Estimates for ideal, clean interfaces

RuB2(110) [Pmmn] on a Sr2Sn(100) [Pnma] substrate | estimated r2SCAN+rVV10 (remark: this method failed a lab check: work of separation) | interface separation energy: 1.44 J/m^2
VB2(10-11) [P6/mmm] on a CaB2O4(001) [Pbcn] substrate | estimated r2SCAN+rVV10 (remark: this method failed a lab check: work of separation) | interface separation energy: 0.66 J/m^2
ThRh3(111) [Pm-3m] on a CoGa(111) [Pm-3m] substrate | estimated r2SCAN+rVV10 | interface separation energy: 3.95 J/m^2
I-42d ZnSnP2(100) on I-4 Cu2ZnSnS4(100) | estimated r2SCAN+rVV10 | interface separation energy: 2.01 J/m^2
R-3c InF3(0001) on P3121 AlPO4(0001) | estimated r2SCAN+rVV10 | interface separation energy: 2.27 J/m^2
P63mc MoN(10-10) on Fm-3m LiCl(100) | estimated r2SCAN+rVV10 (remark: this method failed a lab check: work of separation) | interface separation energy: 0.71 J/m^2
PdGa(110) [P213] on a SrHg(111) [Pm-3m] substrate | estimated r2SCAN+rVV10 | interface separation energy: 1.92 J/m^2
GaO2H(100) [Pnma] on a SiC(110) [F-43m] substrate | estimated r2SCAN+rVV10 | interface separation energy: 4.01 J/m^2
ZrS(001) [P4/nmm] on a RuAl(100) [Pm-3m] substrate | estimated r2SCAN+rVV10 | interface separation energy: 3.18 J/m^2
Ni3Sn4(100) [C2/m] on a KO(110) [Cmce] substrate | estimated r2SCAN+rVV10 (remark: this method failed a lab check: work of separation) | interface separation energy: 1.1 J/m^2
P63/mmc V2AlC(0001) on Pm-3m LuPd(111) | estimated r2SCAN+rVV10 | interface separation energy: 3.46 J/m^2
Nb4N5(100) [I4/m] on a Nb3B4(001) [Immm] substrate | estimated r2SCAN+rVV10 | interface separation energy: 3.12 J/m^2
Ti(0001) deposited on Mg-ended KMgF3(001) | estimated r2SCAN+rVV10 (remark: this method failed a lab check: a work of adhesion's change between two substrates) | work of interfacial separation per unit area: 0.79 J/m^2
LaSn3(111) [Pm-3m] on a BaMoO4(101) [I41/a] substrate | estimated r2SCAN+rVV10 (remark: this method failed a lab check: work of separation) | interface separation energy: 0.58 J/m^2
Co2Si(001) [Pnma] on a BaAg5(0001) [P6/mmm] substrate | estimated r2SCAN+rVV10 | interface separation energy: 2.22 J/m^2
SrSn(010) [Cmcm] on a NiSi(011) [Pnma] substrate | estimated r2SCAN+rVV10 | interface separation energy: 1.74 J/m^2
TbAs(100) [Fm-3m] on a Sr2In2O5(100) [Ima2] substrate | estimated r2SCAN+rVV10 (remark: this method failed a lab check: work of separation) | interface separation energy: 2.26 J/m^2
RbYS2(0001) [R-3m] on an InP(111)A [F-43m] substrate | estimated r2SCAN+rVV10 | interface separation energy: 0.26 J/m^2
TiSi(210) [Pnma] on a HfO2(010) [Pbca] substrate | estimated r2SCAN+rVV10 (remark: this method failed a lab check: work of separation) | interface separation energy: 1.85 J/m^2
Cr(110) [Im-3m] on a ScAs(100) [Fm-3m] substrate | estimated r2SCAN+rVV10 | interface separation energy: 2.47 J/m^2
P4/mmm TiAl(001) on Fm-3m NdTe(100) | estimated r2SCAN+rVV10 | interface separation energy: 2.26 J/m^2
SrZn2P2(10-11) [P-3m1] on a BaTiO3(100) [Amm2] substrate | estimated r2SCAN+rVV10 | interface separation energy: 1.23 J/m^2
YbIn(110) [Pm-3m] on a CaSnO3(010) [Pnma] substrate | estimated r2SCAN+rVV10 (remark: this method failed a lab check: work of separation) | interface separation energy: 2.45 J/m^2
ZnF2(101) [P42/mnm] on a Li2O(111) [Fm-3m] substrate | estimated r2SCAN+rVV10 | interface separation energy: 0.62 J/m^2